Estimates, from a fitted model

# ML-estimated highest phonon frequency [meV]; ML-estimated bulk modulus [GPa]; ML-estimated volume per atom [Å³]; ML-estimated thermal conductivity λ [W/(m K)]; ML-estimated Debye temperature [K]
Sr2MgTeO6: 97.9 140 12.38 3.50 507
Ti2CoO2: 68.3 180 11.10 8.8 529
ZnTi0.92Zr0.08O3: 91.5 185 10.41 3.02 552
YV2FeO8: 113 103 13.10 3.23 444
Zn0.96Cd0.04Se: 27.2 63 22.9 7.9 271
NdFe2SO7: 143 95 12.54 3.15 399
ZrY12: 20.0 42.3 32.3 5.6 232
LaAl3B4O12: 169 180 9.28 6.6 664
Li7As2I: 51.6 27.7 18.88 2.04 350
Ce0.6Y0.4: 20.5 26.2 34.0 8.0 151
LaTe2HO8: 174 83 13.28 2.20 334
Ba3.35Bi2.9P0.1Pr0.66: 20.3 30.0 40.6 0.62 144
HoO: 41.7 149 13.78 25.2 361
LiH4Ga: 236 10.0 11.98 3.40 294
Zn0.7Pd0.3O [P42/mmc]: 75.8 151 11.46 6.8 377